Learned estimates of DFT results for possibly hypothetical materials (not first-principles results):

Ca2YNbO6 [Cmc2_1] by ML-r2SCAN meta-GGA => static dielectric constant 13.3
Cd2YO4 [C2/c] by ML-r2SCAN and HSE06 => static dielectric constant 13.6
Er2Ti2O7 [Fd-3m] by ML-r2SCAN+U and HSE06 => static dielectric constant 155
Rb2Mg2Te3 [R-3m] by ML-HSE06+D3 => static dielectric constant 8.2
BiCoSO6 [P6_3mc] by ML-r2SCAN+U => static dielectric constant 25.4
Ge2SeS3 [Cm] by ML-r2SCAN and r2SCAN+rVV10 => static dielectric constant 6.07
WTeO6 [Pn-3] by ML-r2SCAN+U => static dielectric constant 37.3
Si4SbP3O17 [P21212] by ML-HSE06 hybrid DFT => static dielectric constant 6.24